| Compound | Symmetry | Functional | Reflectance at 450 nm [%] |
|---|---|---|---|
| HfI5C5 | C2/m, no. 12 | ML-DFT-r2SCAN | 20 |
| Hf3AlAg4Pd12Pt2 | Cmm2 | ML-DFT-r2SCAN | 55 |
| Mo13Cr3 | Amm2, no. 38 | ML-DFT-r2SCAN | 59 |
| Sc4InBi2S | P2/m | ML-DFT-r2SCAN | 44 |
| PSe2 | P-3m1, no. 164 | ML-r2SCAN+rVV10 | 41 |
| Zr8TaNb3BC8 | Imma, no. 74 | ML-DFT-r2SCAN | 43 |
| Rb6Be20V5Pt9 | P2/m | ML-DFT-r2SCAN | 44 |
| La2Ag3Sn6 | I4mm | ML-DFT-r2SCAN | 58 |
| LaYMn2Nb2In2 | C2/m, no. 12 | ML-DFT-r2SCAN | 51 |
| La5Ru2Ge | I4/mcm | ML-DFT-r2SCAN | 56 |
| Y2Ir3Ge | P6_3/mmc, no. 194 | ML-DFT-r2SCAN | 53 |
| Ag6AsSn | I4/mmm | ML-DFT-r2SCAN | 59 |